Machine-learning estimates, not calculations

At the ML-predicted r2SCAN+rVV10 level, an orthorhombic SrCaGe (100)/trigonal BaMg₂Sb₂ (101̄1) junction shows a work of separation (WoS) of 0.91 J m⁻².